Estimates, from a fitted model

Columns: ML-estimated enthalpy of formation [eV/atom]; ML-estimated atomic volume [Å³/atom]; ML-estimated heat conductivity [W m⁻¹ K⁻¹]
SbBrO is -1.13, 22.5, 1.48
Na₂H₂SeO₅ is -1.38, 12.36, 1.51
Sn₃La₂Ba₉O₆ is -2.15, 29.1, 0.72
CsGdCl4 is -2.57, 30.8, 0.99
Y3Hf is -0.07, 29.9, 12.0
AlOF is -3.73, 9.65, 25.0
TiSiO4 is -3.20, 10.76, 6.1
PdNa₂F₆ is -2.23, 12.99, 2.05
Ta₁₆Ga₇ is -0.24, 16.92, 12.5
Li2.3As0.12Se0.88 is -1.29, 17.17, 2.86
CuZnS₂ is -0.62, 18.53, 10.3
Cu₂Br₂O is -0.60, 20.0, 1.89
H₅BrO₂ is -0.92, 11.32, 1.68
Ca₃P₂H₄O₁₀ is -2.54, 10.70, 2.14
Cs₁.₈Rb₀.₂NaLaCl₆ is -2.48, 33.2, 0.65
LiBa₃RbS₄ is -2.04, 29.5, 0.88
V₂P is -0.80, 12.81, 19.5
BiCoF₆ is -2.24, 14.29, 1.53
TaP₃ is -0.58, 15.77, 11.6
TiAlCaO₄F is -3.49, 11.53, 3.68
K₀.₁Cs₁.₉NiH₄ is -0.26, 21.9, 1.07
GdSc₄Ga₂ is -0.53, 22.7, 5.01
cubic AuNa (Fd-3m) is -0.29, 21.2, 56
hexagonal Pd₄InTb (P6/mmm) is -0.77, 17.47, 18.7